crystal & symmetry & theory & maximum longitudinal phonon frequency at the Gamma point [cm⁻¹] \\
\hline
Hf2Sb2S7 & Imm2 & ML-r2SCAN+rVV10 & 392 \\
cubic LaBa$_{3}$P$_{3}$ & No. 198 & ML-DFT-r2SCAN & 266 \\
tetragonal TaPdF$_{6}$ & No. 139 & ML-DFT-r2SCAN & 722 \\
tetragonal ordered AgI$_{0.75}$Cl$_{0.25}$ & No. 121 & ML-r2SCAN+rVV10 & 190 \\
monoclinic ordered Ga$_{0.25}$Al$_{0.75}$N & No. 8 & ML-DFT-r2SCAN & 881 \\
monoclinic Cu$_{5}$Si$_{6}$W$_{4}$N$_{15}$ & No. 6 & ML-DFT-r2SCAN & 1054 \\
monoclinic GaMnF$_{6}$ & No. 14 & ML-DFT-r2SCAN & 686 \\
monoclinic HgCu$_{2}$SiSeS$_{3}$ & No. 8 & ML-DFT-r2SCAN & 508 \\
monoclinic Al$_{2}$GeS$_{6}$H$_{2}$ & No. 15 & ML-DFT-r2SCAN & 2673 \\
monoclinic VSm$_{3}$O$_{7}$ & No. 12 & ML-DFT-r2SCAN & 879 \\
YCoB3O7 & Cmme & ML-r2SCAN+U & 1265 \\
HgCdZn2S4 & I-42m & ML-r2SCAN+rVV10 & 328 \\
monoclinic Ho2CuB4S10 & #4 & ML-DFT-r2SCAN & 821 \\
orthorhombic Au$_{4}$MgK$_{2}$S$_{4}$ & No. 72 & ML-DFT-r2SCAN & 376 \\
tetragonal WCu$_{2}$Se$_{4}$ & No. 111 & ML-r2SCAN+rVV10 & 312 \\
monoclinic BiZnON & No. 5 & ML-DFT-r2SCAN & 770 \\
cubic Y$_{3}$AsTe$_{3}$ & No. 214 & ML-r2SCAN+rVV10 & 220 \\
tetragonal NbBiO$_{4}$ & No. 88 & ML-DFT-r2SCAN & 823 \\
triclinic KZnSO$_{4}$F & No. 2 & ML-DFT-r2SCAN & 1244 \\
rhombohedral Zr$_{3}$Tl$_{2}$OF$_{12}$ & No. 166 & ML-DFT-r2SCAN & 692 \\
orthorhombic Ga$_{2}$GeO$_{4}$ & No. 40 & ML-DFT-r2SCAN & 866 \\
rhombohedral PbMnS$_{2}$O$_{8}$ & No. 148 & ML-r2SCAN+U & 1193 \\
Ba5La8Zn4O21 & P-1 & ML-DFT-r2SCAN & 606 \\
Sb2InGaS4 & C2/m & ML-DFT-r2SCAN & 349 \\